Within ML-r2SCAN with HSE06 band edges, a N-on-O substitution (NO) in strontium iridium oxide SrIrO3 (Pnma, #62) (remark: further charges may be stable) is found to have a transition level above valence band (0/-1) of 1.05 eV.

A Te-on-As antisite defect (TeAs) in BeInAsTe (R3, #146) was studied in ML-DFT-HSE06 (remark: further charges may be stable), where its transition level above valence band (0/-1) equals 1.75 eV.

Within ML-r2SCAN with HSE06 band edges, a N vacancy (VN) in Al2(SN2)N2 (Aea2, #41) (remark: further charges may be stable) is found to have a transition level above valence band (0/-1) of 3.21 eV.

A Mg-on-Ga substitution (MgGa) in calcium gallium oxide Ca5Ga6O14 (Cmc2_1, #36) was studied in ML-r2SCAN with HSE06 band edges (remark: further charges may be stable), where its transition level above valence band (0/-1) equals 1.39 eV.

Within ML-DFT-HSE06, a Ge-on-N substitution (GeN) in strontium niobium nitride Sr2NbN3 (C2/c, #15) (remark: further charges may be stable) is found to have a transition level above valence band (0/-1) of 1.73 eV.

A C-on-O substitution (CO) in silver scandium oxide AgScO2 (R-3m, #166) was studied in ML-DFT-HSE06 (remark: further charges may be stable), where its transition level above valence band (0/-1) equals 2.31 eV.

Hg vacancy in Li2HgSiTe2Se2 (P-1) was studied in ML-r2SCAN+rVV10 with HSE06 band edges (remark: further charges may be stable), where its transition level above valence band (0/-1) equals 0.66 eV.

Within ML-DFT-HSE06, Li on Cd's site in Ag2CdGeS4 (Pmn21) (remark: further charges may be stable) is found to have a transition level above valence band (0/-1) of 0.08 eV.

A Ti-on-Ga substitution (TiGa) in MgGa2GeN4 (I-42m, #121) was studied in ML-r2SCAN with HSE06 band edges (remark: further charges may be stable), where its transition level above valence band (0/-1) equals 3.81 eV.

A K-on-Ba substitution (KBa) in barium magnesium telluride BaMgTe2 (Pnma, #62) was studied in ML-r2SCAN+rVV10 with HSE06 band edges (remark: further charges may be stable), where its transition level above valence band (0/-1) equals 0.16 eV.

Within ML-DFT-HSE06, a Ca-on-Sn substitution (CaSn) in SnSe2 (stannic selenide) (P-3m1, #164) (remark: further charges may be stable) is found to have a transition level above valence band (0/-1) of 0.52 eV.

Within ML-r2SCAN with HSE06 band edges, interstitial N (N_i) in Li8N2Te (I4_1md, #109) (remark: further charges may be stable) is found to have a transition level above valence band (0/-1) of 2.15 eV.

Within ML-r2SCAN with HSE06 band edges, a W-on-Hf antisite defect (WHf) in Hf2WO4(PO4)2 (Pbcn, #60) (remark: further charges may be stable) is found to have a transition level above valence band (0/-1) of 4.47 eV.

Within ML-DFT-HSE06, a Pt vacancy (VPt) in BaPtTeO6 (P312, #149) (remark: further charges may be stable) is found to have a transition level above valence band (0/-1) of 1.57 eV.

A Ni-on-Mo substitution (NiMo) in MoTe2 (molybdenum(IV) telluride) (P6_3/mmc, #194) was studied in ML-DFT-HSE06 (remark: further charges may be stable), where its transition level above valence band (0/-1) equals 0.66 eV.

Within ML-DFT-HSE06, interstitial F (F_i) in BaB4O6F2 (Cc, #9) (remark: further charges may be stable) is found to have a transition level above valence band (0/-1) of 1.93 eV.